# A fitted model's guesses for real and hypothetical materials

cubic gallium antimonide (F$\bar{4}$3m), Cr on the Ga site
functional: ML-r2SCAN with HSE06 band edges
remark: further charges may be stable
transition level above valence band (0/-1): 0.35 eV